Rough figures, taken from calculations and perturbed at random.

Evaluating the vacancy formation energy (E_vf) for vacancy-mediated Al diffusion on the Ti sublattice in Ti (P63/mmc, #194, hcp) with approximate DFT (r2SCAN) gives about 2.10 eV.
Using approximate DFT (r2SCAN), we find that the vacancy formation energy (E_vf) for vacancy-mediated Ta diffusion on the Al sublattice in Al (Fm-3m, #225, fcc) is about 0.92 eV.
If approximate DFT (r2SCAN) is used for vacancy-mediated Cu diffusion on the Ru sublattice in Ru (P63/mmc, #194, hcp), the resulting vacancy formation energy (E_vf) is about 3.0 eV.
We consider vacancy-mediated Mn diffusion on the Cu sublattice in Cu (Fm-3m, #225, fcc), for which the approximate DFT (r2SCAN) vacancy formation energy (E_vf) is 0.64 eV.
Next is vacancy-mediated Re diffusion on the Al sublattice in Al (Fm-3m, #225, fcc) (remark: The lowest form has the vacancy as far from the guest as the definition allows, so they may repel, and be kept together only by the definition), where approximate DFT (r2SCAN) puts the vacancy formation energy (E_vf) at about 1.06 eV.
The predicted vacancy formation energy (E_vf) for Cr migration by the vacancy mechanism in Rh (Fm-3m, fcc, on Rh's site, paired with a vacancy of Rh), using approximate DFT (r2SCAN), is about 1.87 eV.
Method: approximate DFT (r2SCAN); property: vacancy formation energy (E_vf); structure: vacancy-mediated Si diffusion on the Au sublattice in Au (Fm-3m, #225, fcc); value: 0.56 eV.
The table lists the approximate DFT (r2SCAN) vacancy formation energy (E_vf) for vacancy-mediated Ru diffusion on the Nb sublattice in Nb (Im-3m, #229, bcc) as about 2.47 eV.
For Mg migration by the vacancy mechanism in Ti (P63/mmc, hcp, on Ti's site, paired with a vacancy of Ti), the vacancy formation energy (E_vf) expected from approximate DFT (r2SCAN) is 2.11 eV.
This section concerns vacancy-mediated W diffusion on the Rh sublattice in Rh (Fm-3m, #225, fcc), whose vacancy formation energy (E_vf) in approximate DFT (r2SCAN) is about 1.96 eV.
Note on vacancy-mediated Sn diffusion on the Ag sublattice in Ag (Fm-3m, #225, fcc): vacancy formation energy (E_vf) with approximate DFT (r2SCAN) is about 1.33 eV.
The approximate DFT (r2SCAN) data give the vacancy formation energy (E_vf) for vacancy-mediated Zr diffusion on the Cu sublattice in Cu (Fm-3m, #225, fcc) as 1.1 eV.
Turning to vacancy-mediated Ti diffusion on the Cu sublattice in Cu (Fm-3m, #225, fcc), the approximate DFT (r2SCAN) vacancy formation energy (E_vf) amounts to about 1.27 eV.
In approximate DFT (r2SCAN), the vacancy formation energy (E_vf) associated with vacancy-mediated Ag diffusion on the Pt sublattice in Pt (Fm-3m, #225, fcc) is 0.69 eV.
We consider vacancy-mediated Ni diffusion on the Cu sublattice in Cu (Fm-3m, #225, fcc), for which the approximate DFT (r2SCAN) vacancy formation energy (E_vf) is 1.3 eV.
Based on approximate DFT (r2SCAN), the vacancy formation energy (E_vf) for vacancy-mediated Zr diffusion on the Au sublattice in Au (Fm-3m, #225, fcc) is estimated at about 0.23 eV.
If approximate DFT (r2SCAN) is used for vacancy-mediated Ni diffusion on the Ti sublattice in Ti (P63/mmc, #194, hcp), the resulting vacancy formation energy (E_vf) is 2.33 eV.
The approximate DFT (r2SCAN) result for the vacancy formation energy (E_vf) of Ti migration by the vacancy mechanism in Ag (Fm-3m, fcc, on Ag's site, paired with a vacancy of Ag) is 1.13 eV.
